Output of a DFT surrogate for real and hypothetical materials

ML-r²SCAN+rVV10 with HSE06 band edges predicts that CoAl(110)/Y2SiO5(−111) (X2 oxyorthosilicate structure) has an n-type SBH of 2.82 eV.
ML-r²SCAN+rVV10 predicts that LaGaSn (Cmcm) has a bulk modulus K of 63 GPa.